Values estimated by a neural network for possibly hypothetical materials (not first-principles results).

Within ML-r2SCAN, Ni–Fe–B metallic glass (73 at.% Ni, 16 at.% Fe and 11 at.% B) (remark: a learned potential made the glass) is found to have a mean bond distance of 2.443 Å. a-La-Hf-Al-Si-O-N (cation ratio La:Hf:Al:Si = 56:21:16:7, N/(N+O) = 0.1) was studied in ML-r²SCAN+rVV10 (remark: a learned potential made the glass), where its mean bond distance equals 2.298 Å. Within ML-r²SCAN+rVV10, a-Ge–As–Te–S (13 at.% Ge, 40 at.% As, 29 at.% Te and 18 at.% S) (remark: a learned potential made the glass) is found to have a mean bond distance of 2.496 Å. Within ML-r²SCAN+rVV10, a-TaGaAlOx (Ta:Ga:Al = 73:23:4) (remark: a learned potential made the glass) is found to have a mean bond distance of 1.935 Å. amorphous Al42Sb18Se24Te16 was studied in ML-r²SCAN+rVV10 (remark: a learned potential made the glass), where its mean bond distance equals 2.526 Å. Within ML-r²SCAN+rVV10, amorphous Sr56Nb28Al16 oxide (remark: a learned potential made the glass) is found to have a mean bond distance of 2.331 Å. Within ML-r²SCAN+rVV10, a-In-Sn-O (cation ratio In:Sn = 57:43) (remark: a learned potential made the glass) is found to have a mean bond distance of 2.119 Å. a-ZrSnInOx (Zr:Sn:In = 71:18:11) was studied in ML-r²SCAN+rVV10 (remark: a learned potential made the glass), where its mean bond distance equals 2.130 Å. Within ML-r²SCAN+rVV10, a-Hf-Zr-Si-Al-O-N (cation ratio Hf:Zr:Si:Al = 58:20:14:8, N/(N+O) = 0.39) (remark: a learned potential made the glass) is found to have a mean bond distance of 2.076 Å. a-HfZrAlOx (Hf:Zr:Al = 44:30:26) was studied in ML-r²SCAN+rVV10 (remark: a learned potential made the glass), where its mean bond distance equals 2.056 Å. Within ML-r²SCAN+rVV10, a-SiTaOx (Si:Ta = 66:34) (remark: a learned potential made the glass) is found to have a mean bond distance of 1.749 Å. Within ML-r²SCAN+rVV10, amorphous Hf88Si12 oxynitride with 35% N (remark: a learned potential made the glass) is found to have a mean bond distance of 2.092 Å.